Surrogate-model predictions

MgO [Fm-3m], Ti migration by the interstitial mechanism, rock-salt, charge 0 | ML-estimated r2SCAN | migration barrier: 1.03 eV
indium gallium zinc oxide (InGaZnO4) [#10], (Hf_Ga + Si_O) complex, compositionally ordered alloy | ML-estimated HSE06 | binding energy (positive if they attract) (Hf_Ga(+1) + Si_O(+1) → Hf_Ga–Si_O(+2)): -0.02 eV
monoclinic zirconium(IV) oxide [#14], (W_Zr + H_i) complex | estimated HSE06 | binding energy (positive if they attract) (W_Zr(0) + H_i(+1) → W_Zr–H_i(+1)): 0.22 eV
β-gallium sesquioxide [#12], (Al_Ga + Y_Ga) complex | ML-predicted HSE06 | binding energy (positive if they attract) (between neutral defects): 0.04 eV
zirconium(IV) silicate (ZrSiO4) [#141], (Li_Zr + V_Si) complex | surrogate HSE06 (remark: shallow levels aren't counted) | transition level below conduction band (-1/-3): 4.43 eV
cubic scandium sesquioxide [#206], (Cr_i + K_i) complex | ML-predicted HSE06 | binding energy (positive if they attract) (Cr_i(-1) + K_i(0) → Cr_i–K_i(-1)): 0.79 eV
molybdenite (moly disulfide) [#194], (C_S + Si_Mo) complex | ML-HSE06 | binding energy (positive if they attract) (Fermi level at the valence band's top): 0.81 eV
cubic zinc monosulfide, (Al_Zn + Y_Zn) complex | estimated HSE06 | binding energy (positive if they attract) (Al_Zn(+1) + Y_Zn(-1) → Al_Zn–Y_Zn(0)): 0.58 eV
hexagonal lanthanum sesquioxide [#164], (Ti_La + La_i) complex | ML-estimated HSE06 | binding energy (positive if they attract) (Ti_La(0) + La_i(+1) → Ti_La–La_i(+1)): 1.3 eV
alpha-quartz silicon(IV) oxide [#154], (Li_i + Li_i) complex | surrogate HSE06 | binding energy (positive if they attract) (between neutral defects): 3.75 eV
monoclinic HfO2 [P21/c], As on O's site next to Y on Hf's site | ML-estimated HSE06 | binding energy (positive if they attract) (As_O(+5) + Y_Hf(-1) → As_O–Y_Hf(+4)): 1.47 eV
2H-tungsten(IV) sulfide [#194], (Ba_W + Cr_i) complex | ML-predicted HSE06 (remark: shallow levels aren't counted) | transition level below conduction band (+1/0): 1.33 eV